Neural-network predictions for possibly hypothetical materials (not first-principles results):

ML-r2SCAN+rVV10 gives Mg4Te3Br2 (space group I-4m2) an enthalpy of formation of -1.19 eV per atom. ML-r2SCAN+U gives orthorhombic Gd2W2O9 (space group Cmcm, no. 63) an enthalpy of formation of -2.89 eV per atom.